Output of a DFT surrogate for known or invented materials:

We ran ML-DFT (r2SCAN) on Re3S4Cl (P21) and found that its electronic permittivity by r2SCAN is 7.79.
We ran ML-r2SCAN+rVV10 on Cu(001) on NaF(110) (rock salt structure) (remark: this method failed a lab check) and found that its work of separation is 0.57 J/m².
We ran ML-r2SCAN+rVV10 on Li3AsO4 (P2/c) and found that its shear modulus is 68 GPa.
When LaZrPd4Al2 (P-6m2) is calculated with ML-DFT (r2SCAN), the plasma frequency is 4.32 eV.